Source of all values: a machine-learned model estimating the named method's output, not calculations or measurements. Some random noise has been added.

The ML-HSE06 result for the defect binding energy (pair and separate parts all uncharged, positive means bound) of the Se_O substitutional defect and interstitial Zn in adjacent positions in the θ-Al2O3 lattice is -0.9 eV.
For H at an interstitial site and the Mn interstitial on neighbouring sites in bixbyite Y2O3, the ML-HSE06 association energy (energy released on pairing, with all species neutral) is about 1.3 eV.
The value we adopt for the ML-HSE06 defect-pair binding energy (all species neutral, positive for attraction) of a defect pair in monolayer MoS2 with a single B adatom next to an adsorbed S atom is 3.2 eV.
Modelling the Se_O substitutional defect paired with the Se-on-O substitution at nearest-neighbour distance in Al2O3 (C2/m) (remark: all defects neutral) with ML-HSE06, one finds that the defect-pair binding energy is -1.5 eV.
If ML-HSE06 is used for the 1NN complex of substitutional Br on the Se site with Te substituting for Se in bulk 2H-WSe2, the resulting complex binding energy (sum of the two neutral formation energies minus that of the neutral pair) is 0.37 eV.
At the ML-HSE06 level, the binding energy (cost of moving the two defects far apart, all species neutral) for an interstitial S atom in the first coordination shell of the Ru_i defect in tetragonal SrTiO3 is about 2.42 eV.
When a single Ta interstitial and substitutional C on the Hf site side by side in HfO2 (Pca21) is treated with ML-HSE06, the binding energy (energy released when two neutral defects form a neutral pair) is 4.9 eV.
ML-HSE06 predicts the binding energy (cost of moving the two defects far apart, all species neutral) for the nearest-neighbour pair of a vacant Sb site and the Ba_Ga substitutional defect in GaSb to be 2.3 eV.
The ML-HSE06 binding energy (neutral pair relative to its separate neutral parts, positive if bound) for fluorite CeO2 with substitutional Hf on the Ce site sitting right next to substitutional Sb on the O site is 3.2 eV.
Estimated neutral-pair binding energy for an interstitial Ag atom next to the Ga_Al substitutional defect in θ-Al2O3 (ML-HSE06): 1.22 eV.
When a complex of Nb on the Ga sublattice and the Ta_Ga substitutional defect at nearest-neighbour separation in Ga2O3 is treated with ML-HSE06, the pair binding energy (neutral charge states, negative if unbound) is -0.6 eV.
With ML-HSE06, the binding energy for an interstitial Pd atom next to an extra Co atom between lattice sites in rhombohedral LaAlO3 (remark: all defects neutral) is about 0.8 eV.
Here the pair dissociation energy (energy needed to split the neutral pair into isolated neutral defects) for the Sr_Si substitutional defect in the first coordination shell of the Si monovacancy in 3C-SiC is given by ML-HSE06 as 3.6 eV.
